cubic Zr3Nb9Hg3C5 (Pm-3m); ML-r2SCAN; shear elastic modulus: 101 GPa
Si0.61Zr0.19Ge0.15Al0.05Ox glass; ML-r²SCAN with HSE06's shift (remark: a learned potential made the glass; this method failed a lab check); estimated Tauc-plot optical bandgap: 6.0 eV
hexagonal Ce3NiAlS7 (P63), evaluated at temperature T = 300 K; ML-r2SCAN; isotope-pure lattice thermal conductivity (LTC): 1.6 W/(m K)
film of Ti(0001) on Ta3N5(001); ML-r²SCAN+rVV10 with HSE06 band edges (remark: this method failed a lab check); Schottky barrier to the conduction band: 0.0 eV